Machine-learning estimates, not calculations

Calculations on a pair made of vanadium at an interstitial site and chlorine at an interstitial site in c-silicon with ML-predicted HSE06 hybrid DFT (remark: shallow levels aren't counted) yield a transition level above valence band (+2/+1) of 0.43 eV. With ML-r2SCAN meta-GGA, we obtain for the antimony–vacancy pair moving on the carbon sublattice in diamond-cubic carbon (Fd3̄m, No. 227) (q = +1) a migration barrier of 10.56 eV. Calculations on interstitial Cu next to interstitial O in monoclinic HfO2 (P21/c) with ML-HSE06 hybrid DFT yield a binding energy (positive if they attract) (between neutral defects) of 3.91 eV. Calculations on a pair made of substitutional zirconium on the aluminum site and substitutional chlorine on the nitrogen site (Zr_Al–Cl_N) in wurtzite aluminum nitride with ML-estimated HSE06 hybrid DFT (remark: shallow levels aren't counted) yield a transition level above valence band (+2/+1) of 3.7 eV. Calculations on Fe on Al's site next to La on Al's site in alpha-Al2O3 (R-3c) with surrogate HSE06 hybrid DFT (remark: shallow levels aren't counted) yield a transition level above valence band (+2/+1) of 0.59 eV. Calculations on Mn migration by the vacancy mechanism in GeO2 (P42/mnm) (rutile, on Ge's site, paired with a vacancy of Ge, charge -1) with surrogate r2SCAN meta-GGA yield a migration barrier of 3.16 eV. Calculations on a pair made of substitutional potassium on the tin site and substitutional beryllium on the tin site (K_Sn–Be_Sn) in rutile stannic oxide with ML-HSE06 hybrid DFT yield a binding energy (positive if they attract) (Be_Sn(0) + K_Sn(-1) → Be_Sn–K_Sn(-1)) of 2.49 eV. With surrogate HSE06 hybrid DFT, we obtain for a pair made of substitutional phosphorus on the silicon site and substitutional germanium on the silicon site (P_Si–Ge_Si) in low quartz (silicon dioxide) a binding energy (positive if they attract) (Ge_Si(0) + P_Si(-1) → Ge_Si–P_Si(-1)) of 1.11 eV. With estimated HSE06 hybrid DFT, we obtain for a pair made of an oxygen vacancy and substitutional lutetium on the zinc site (V_O–Lu_Zn) in InGaZnO₄ (IGZO) (P2/m, No. 10) (modeled as an ordered alloy) (remark: shallow levels aren't counted) a transition level above valence band (+3/+1) of 2.21 eV. With ML-predicted r2SCAN meta-GGA, we obtain for S migration by the interstitial mechanism in SnO (P4/nmm) (tetragonal, charge +2) a migration barrier of 1.06 eV. Calculations on Pt migration by the interstitial mechanism in LaAlO3 (R-3c) (rhombohedral, charge +1) with ML-estimated r2SCAN meta-GGA yield a migration barrier of 1.88 eV. Calculations on B migration by the interstitial mechanism in MgO (Fm-3m) (rock-salt, charge +1) with surrogate r2SCAN meta-GGA yield a migration barrier of 2.01 eV. With estimated r2SCAN meta-GGA, we obtain for interstitial vanadium diffusion in zincblende boron arsenide (F4̄3m, No. 216) (q = 0) a migration barrier of 2.51 eV. Calculations on S migration by the vacancy mechanism in GaAs (F-43m) (zinc-blende, on As's site, paired with a vacancy of As, charge -1) with ML-predicted r2SCAN meta-GGA yield a migration barrier of 2.63 eV. With surrogate HSE06 hybrid DFT, we obtain for a pair made of substitutional zirconium on the indium site and substitutional tin on the indium site (Zr_In–Sn_In) in CuAu-I ordered In₀.₅Ga₀.₅As (P4̄m2, No. 115) (modeled as an ordered alloy) a binding energy (positive if they attract) (Sn_In(+1) + Zr_In(+1) → Sn_In–Zr_In(+2)) of -0.27 eV. With ML-estimated HSE06 hybrid DFT, we obtain for a pair made of substitutional scandium on the hafnium site and substitutional potassium on the hafnium site (Sc_Hf–K_Hf) in ordered Hf₀.₅Zr₀.₅O₂ (Pc, No. 7) (modeled as an ordered alloy) (remark: shallow levels aren't counted) a transition level above valence band (0/-1) of 1.19 eV. With ML-r2SCAN meta-GGA, we obtain for Co migration by the interstitial mechanism in BN (P63/mmc) (hexagonal, charge 0) a migration barrier of 0.17 eV. Calculations on a pair made of substitutional titanium on the lanthanum site and substitutional nitrogen on the oxygen site (Ti_La–N_O) in hexagonal lanthana with ML-predicted HSE06 hybrid DFT (remark: shallow levels aren't counted) yield a transition level above valence band (+3/+2) of 2.11 eV. With ML-HSE06 hybrid DFT, we obtain for a pair made of an oxygen vacancy and substitutional calcium on the indium site (V_O–Ca_In) in c-indium(III) oxide a binding energy (positive if they attract) (Ca_In(-1) + v_O(+2) → Ca_In–v_O(+1)) of 1.02 eV. Calculations on the magnesium–vacancy pair moving on the germanium sublattice in diamond-cubic germanium (Fd3̄m, No. 227) (q = -4) with estimated r2SCAN meta-GGA yield a migration barrier of 1.42 eV. With ML-predicted HSE06 hybrid DFT, we obtain for a pair made of substitutional boron on the gallium site and substitutional aluminum on the gallium site (B_Ga–Al_Ga) in beta-gallium(III) oxide (C2/m, No. 12) a binding energy (positive if they attract) (between neutral defects) of 0.01 eV. With estimated r2SCAN meta-GGA, we obtain for interstitial gold (Auᵢ) diffusion in wurtzite gallium(III) nitride (P6₃mc, No. 186) (q = -1) a migration barrier of 0.81 eV. With surrogate HSE06 hybrid DFT, we obtain for a pair made of a silicon-on-oxygen antisite defect and substitutional sulfur on the oxygen site (Si_O–S_O) in HfSiO₄ (hafnium orthosilicate) (I4₁/amd, No. 141) (remark: shallow levels aren't counted) a transition level above valence band (0/-2) of 4.4 eV. With estimated HSE06 hybrid DFT, we obtain for a pair made of chromium at an interstitial site and a silicon vacancy (Crᵢ–V_Si) in 4H-silicon carbide (remark: shallow levels aren't counted) a transition level above valence band (+1/0) of 0.91 eV. Calculations on P on Se's site next to interstitial Ni in zinc-blende ZnSe (F-43m) with estimated HSE06 hybrid DFT (remark: shallow levels aren't counted) yield a transition level above valence band (+1/0) of 0.93 eV. Calculations on a pair made of vanadium at an interstitial site and substitutional palladium on the silicon site in zincblende Si₀.₅Ge₀.₅ (modeled as an ordered alloy) with surrogate HSE06 hybrid DFT yield a binding energy (positive if they attract) (Pd_Si(-1) + vanadium_i(+1) → Pd_Si–vanadium_i(0)) of 1.19 eV. With estimated HSE06 hybrid DFT, we obtain for C on S's site next to Ni on Zn's site in zinc-blende ZnS (F-43m) (remark: shallow levels aren't counted) a transition level above valence band (-1/-2) of 1.78 eV. With ML-predicted HSE06 hybrid DFT, we obtain for C on Zn's site next to a vacancy of Zn in wurtzite ZnO (P63mc) a binding energy (positive if they attract) (between neutral defects) of 5.43 eV. With surrogate HSE06 hybrid DFT, we obtain for a pair made of hydrogen at an interstitial site and substitutional cadmium on the scandium site (Hᵢ–Cd_Sc) in bixbyite scandia a binding energy (positive if they attract) (Cd_Sc(-1) + H_i(-1) → Cd_Sc–H_i(-2)) of -0.17 eV. Calculations on the iron–vacancy pair moving on the zinc sublattice in zincblende zinc telluride (F4̄3m, No. 216) (q = -2) with estimated r2SCAN meta-GGA yield a migration barrier of 1.35 eV. Calculations on a pair made of substitutional zinc on the zirconium site and substitutional tantalum on the zirconium site (Zn_Zr–Ta_Zr) in m-zirconium dioxide with ML-HSE06 hybrid DFT yield a binding energy (positive if they attract) (between neutral defects) of 3.78 eV. With estimated HSE06 hybrid DFT, we obtain for a pair made of potassium at an interstitial site and copper at an interstitial site (Kᵢ–Cuᵢ) in rutile (titania) (remark: shallow levels aren't counted) a transition level above valence band (+4/+3) of 0.25 eV.